Within ML-r2SCAN+rVV10 with HSE06 band edges, a tetragonal InGaSb2(100) [zincblende (110)]/cubic BaS(100) junction is found to have a barrier height for holes going from InGaSb2 to BaS of 1.9 eV.

a cubic RbBr(100)/tetragonal CuGaS2(110) junction was studied in ML-r2SCAN+rVV10 with HSE06 band edges, where its barrier height for holes going from RbBr to CuGaS2 equals -1.8 eV.

an orthorhombic LaYO3(100)/orthorhombic Cu2CdGeS4(010) junction was studied in ML-r2SCAN+rVV10 with HSE06 band edges, where its barrier height for holes going from LaYO3 to Cu2CdGeS4 equals -1.6 eV.

a trigonal MgI2(0001)/rhombohedral LaAlO3(01-12) junction was studied in ML-r2SCAN+rVV10 with HSE06 band edges, where its barrier height for holes going from MgI2 to LaAlO3 equals -1.2 eV.

Within ML-r2SCAN+rVV10 with HSE06 band edges, a monoclinic BiScO3(010)/orthorhombic Sb2Se3(100) junction is found to have a barrier height for holes going from BiScO3 to Sb2Se3 of -1.7 eV.

a tetragonal AgGaSe2(101)/tetragonal Cu2WS4(001) junction was studied in ML-r2SCAN+rVV10 with HSE06 band edges, where its barrier height for holes going from AgGaSe2 to Cu2WS4 equals 0.9 eV.

Within ML-r2SCAN+rVV10 with HSE06 band edges, a cubic CrN(100)/cubic BaF2(110) junction is found to have a barrier height for holes going from CrN to BaF2 of 5.4 eV.

Within ML-r2SCAN+rVV10 with HSE06 band edges, I41/amd NbBO4(110) on P42/mmc PtS(101) is found to have a barrier height for holes going from NbBO4 to PtS of -3.0 eV.

Within ML-r2SCAN+rVV10 with HSE06 band edges, a β-Li3Sb(110)/cubic CrN(100) junction is found to have a barrier height for holes going from Li3Sb to CrN of 1.0 eV.

Within ML-r2SCAN+rVV10 with HSE06 band edges, a rhombohedral GeSb2Te4(0001)/cubic Si(111) junction is found to have a barrier height for holes going from GeSb2Te4 to Si of 0.4 eV.

a tetragonal AgIn5Se8(001)/cubic CaS(100) junction was studied in ML-r2SCAN+rVV10 with HSE06 band edges, where its barrier height for holes going from AgIn5Se8 to CaS equals -0.2 eV.

Within ML-r2SCAN+rVV10 with HSE06 band edges, an orthorhombic SrN6(113)/tetragonal Bi2O2Se(101) junction is found to have a barrier height for holes going from SrN6 to Bi2O2Se of -1.6 eV.

Within ML-r2SCAN+rVV10 with HSE06 band edges, an orthorhombic YCuS2(001)/tetragonal RbN3(112) junction is found to have a barrier height for holes going from YCuS2 to RbN3 of 1.1 eV.

Within ML-r2SCAN+rVV10 with HSE06 band edges, a cubic Si(110)/cubic BaSnO3(100) junction is found to have a barrier height for holes going from Si to BaSnO3 of 2.6 eV.

a cubic GeTe(100)/orthorhombic Ca2Si(100) junction was studied in ML-r2SCAN+rVV10 with HSE06 band edges, where its barrier height for holes going from GeTe to Ca2Si equals 0.2 eV.

Within ML-r2SCAN+rVV10 with HSE06 band edges, an orthorhombic Y3TaO7(100)/cubic BeSe(100) junction is found to have a barrier height for holes going from Y3TaO7 to BeSe of -2.5 eV.